Learned estimates of DFT results for materials that may not exist (not first-principles results):

In₂FeCo₅S₁₁ [No. 62] by ML-r²SCAN+rVV10 (remark: without LO-TO splitting) → maximum zone-center phonon frequency (no LO-TO splitting) 412 cm^-1
ScFe(SiN)6·4H2O [Cmcm] by ML-r²SCAN+rVV10 (remark: without LO-TO splitting) → maximum zone-center phonon frequency (no LO-TO splitting) 3433 cm^-1
NaAlMo2O8 [P-1] by ML-HSE06 hybrid DFT (remark: without LO-TO splitting) → maximum zone-center phonon frequency (no LO-TO splitting) 1028 cm^-1
FrLa₂CuS₄ [No. 63] by ML-r²SCAN+rVV10 (remark: without LO-TO splitting) → maximum zone-center phonon frequency (no LO-TO splitting) 316 cm^-1
Na2OsF7 [Pbca] by ML-r2SCAN meta-GGA (remark: without LO-TO splitting) → maximum zone-center phonon frequency (no LO-TO splitting) 676 cm^-1
Lu₂O₂(O₂) [No. 164] by ML-r²SCAN+U (remark: without LO-TO splitting) → maximum zone-center phonon frequency (no LO-TO splitting) 876 cm^-1
MnSc₂Se₄ [No. 12] by ML-r²SCANh (remark: without LO-TO splitting) → maximum zone-center phonon frequency (no LO-TO splitting) 289 cm^-1
CaLaTe2(Te2) [Cm] by ML-r2SCAN meta-GGA (remark: without LO-TO splitting) → maximum zone-center phonon frequency (no LO-TO splitting) 179 cm^-1
Ba₁₃As₂Se₆O₂₈ [No. 167] by ML-r²SCAN+U (remark: without LO-TO splitting) → maximum zone-center phonon frequency (no LO-TO splitting) 808 cm^-1
CaSeO4 [Cmce] by ML-r2SCAN meta-GGA (remark: without LO-TO splitting) → maximum zone-center phonon frequency (no LO-TO splitting) 947 cm^-1
TlMnMoF₆ [No. 163] by ML-r²SCAN+U (remark: without LO-TO splitting) → maximum zone-center phonon frequency (no LO-TO splitting) 510 cm^-1
Sr₂GePb₂O₇ [No. 63] by ML-r2SCAN meta-GGA (remark: without LO-TO splitting) → maximum zone-center phonon frequency (no LO-TO splitting) 753 cm^-1
MnAl₇Se₇N₂F₉ [No. 2] by ML-r²SCAN+rVV10 (remark: without LO-TO splitting) → maximum zone-center phonon frequency (no LO-TO splitting) 805 cm^-1
GdHfSi [I4/mmm] by ML-r2SCAN meta-GGA (remark: without LO-TO splitting) → maximum zone-center phonon frequency (no LO-TO splitting) 273 cm^-1
Cs₂CrTc₂MoO₁₄ [No. 2] by ML-r²SCAN+U (remark: without LO-TO splitting) → maximum zone-center phonon frequency (no LO-TO splitting) 1031 cm^-1
C₁₂H₂₂BN [No. 4] by ML-r²SCAN+rVV10 (remark: without LO-TO splitting) → maximum zone-center phonon frequency (no LO-TO splitting) 3285 cm^-1
BeAg₂SnTe₂Se₂ [No. 33] by ML-r2SCAN meta-GGA (remark: without LO-TO splitting) → maximum zone-center phonon frequency (no LO-TO splitting) 477 cm^-1
Ba9Mn7O20 [C2/c] by ML-r2SCAN meta-GGA (remark: without LO-TO splitting) → maximum zone-center phonon frequency (no LO-TO splitting) 679 cm^-1
Ba3Y2S6 [I4/mmm] by ML-r2SCAN meta-GGA (remark: without LO-TO splitting) → maximum zone-center phonon frequency (no LO-TO splitting) 355 cm^-1
Cd₉Te₆SeS₂ [No. 4] by ML-r²SCANh (remark: without LO-TO splitting) → maximum zone-center phonon frequency (no LO-TO splitting) 261 cm^-1
Sb₃Te₁₂Se [No. 47] by ML-r2SCAN meta-GGA (remark: without LO-TO splitting) → maximum zone-center phonon frequency (no LO-TO splitting) 157 cm^-1
CaZn4Fe4CoO12 [Cmcm] by ML-r2SCAN meta-GGA (remark: without LO-TO splitting) → maximum zone-center phonon frequency (no LO-TO splitting) 651 cm^-1
tetragonal TaO(PO₄) by ML-r2SCAN meta-GGA (remark: without LO-TO splitting) → maximum zone-center phonon frequency (no LO-TO splitting) 1149 cm^-1
La3Pd4Rh4O15 [Cmc21] by ML-r2SCAN meta-GGA (remark: without LO-TO splitting) → maximum zone-center phonon frequency (no LO-TO splitting) 633 cm^-1
PtSeO₄ [No. 74] by ML-r2SCAN meta-GGA (remark: without LO-TO splitting) → maximum zone-center phonon frequency (no LO-TO splitting) 818 cm^-1
Ba2CdF6 [P-3m1] by ML-r²SCAN0 (remark: without LO-TO splitting) → maximum zone-center phonon frequency (no LO-TO splitting) 430 cm^-1
AgTmZnSe₃ [No. 63] by ML-r²SCAN+rVV10 (remark: without LO-TO splitting) → maximum zone-center phonon frequency (no LO-TO splitting) 223 cm^-1
Ca₇La₃In₂Si₇ [No. 6] by ML-r2SCAN meta-GGA (remark: without LO-TO splitting) → maximum zone-center phonon frequency (no LO-TO splitting) 320 cm^-1
LaY₉Sc₂B₁₂O₃₆ [No. 44] by ML-r2SCAN meta-GGA (remark: without LO-TO splitting) → maximum zone-center phonon frequency (no LO-TO splitting) 1326 cm^-1
Sb₂MgFe₂O₈(OH)₂ [No. 14] by ML-r²SCAN+U (remark: without LO-TO splitting) → maximum zone-center phonon frequency (no LO-TO splitting) 3428 cm^-1
Sr2PdH4 [Pnma] by ML-r2SCAN meta-GGA (remark: without LO-TO splitting) → maximum zone-center phonon frequency (no LO-TO splitting) 1489 cm^-1
FrXeF7 [P213] by ML-r2SCAN meta-GGA (remark: without LO-TO splitting) → maximum zone-center phonon frequency (no LO-TO splitting) 565 cm^-1